# Machine-learning estimates for possibly hypothetical materials (not first-principles results)

Formula; Space group; System; Functional; Result
orthorhombic V2MoO8(010)/InSe(0001) (P63/mmc) heterojunction; -; -; ML-r²SCAN+rVV10 with HSE06 band edges; valence-band offset (V2MoO8 minus InSe) -1.88 eV
K3Na6Ag5SeO10; P-421m; (201) surface; ML-r2SCAN; surface energy σ 0.57 J/m²
orthorhombic CsCuO(010)/monoclinic As2Se3(010) heterojunction; -; -; ML-r²SCAN+rVV10 with HSE06 band edges; valence-band offset (CsCuO minus As2Se3) 1.04 eV
kesterite silver zinc tin sulfide; -; temperature: 300; ML-r2SCAN; isotropic average of the lattice thermal conductivity tensor at room temperature without isotopic disorder (phonon Boltzmann equation, r2SCAN meta-GGA) 0.80 W m⁻¹ K⁻¹